Surrogate-model predictions

surrogate r2SCAN+rVV10 run on Fm-3m Li2O(111) on Fm-3m BaO(100) finished: ideal work of separation = 0.68 J m⁻²
surrogate r2SCAN+rVV10 run on BaNb4O6(100) on MgAu(100) finished: ideal work of separation = 1.96 J m⁻²
surrogate r2SCAN+rVV10 run on R-3c LaCuO3(11-20) on Pm-3m CoAl(110) finished: ideal work of separation = 3.84 J m⁻²
surrogate r2SCAN+rVV10 run on silver metasilicate (001) on Sb2Te2Se(0001) finished: ideal work of separation = 0.54 J m⁻²